Rough figures, taken from calculations and perturbed at random

When the C_As-Li_i pair in zinc-blende GaAs (F-43m) is calculated with approximate HSE06, the binding energy, neutral complex from neutral partners is 1.26 eV.